Estimates, from a fitted model

Columns: ML-estimated volume per atom [Å³]; ML-estimated total thermal conductivity [W m⁻¹ K⁻¹]; ML-estimated Debye temperature [K]; ML-estimated rigidity modulus [GPa]; ML-estimated thermal expansion coefficient [10⁻⁶/K]
Ba3La6MnZn6O19 | 14.2 1.6 370 57 13
TiAs0.06N0.94 | 9.9 37 810 180 9
BaMnFeRuO6 | 12.3 2.7 370 49 9
Tb3CoInS7 | 21 1.2 280 31 11
Cs3YSb2O8 | 19.4 1.4 260 25 19
NiPr2MnS5 [I4/mcm] | 19.9 1.2 290 37 15
NaCuB2 | 12.9 14 490 45 18
Cs3Na3InAs3 | 33 0.60 170 11 28
NaEuCr2O8 | 14.1 2.8 330 25 12
Er2B5F21 [P41212] | 13.5 2.6 300 16 20
As4O12RbYb | 14.6 3.3 340 31 10
C3H7I8S3 | 24 1.4 130 5.0 30
AlCu2 | 12.7 120 380 51 17
BaSr8Cu4Re3O24 | 12.8 1.8 350 52 11
K2YbN5O15 | 14.0 1.7 250 10 26
RbEr2TeCl5O3 | 24 0.8 180 12 22
Pb2F | 24 21 130 13 24
La2CdGeO5 | 15.4 1.9 340 45 10
Cs2KCoB6N6 | 16.8 2.8 310 23 17
NaGd6DyPtO13 | 13.8 1.5 380 64 11
Zn2Ag3C2SN3O5 | 15.5 1.1 220 13 15
GdAl1.2Sb0.8 | 24 12 270 41 12
Al2H5C6NF7 | 11.1 2.4 340 11 24
BHf4C6SeBr3N2 | 18.4 4.2 230 22 12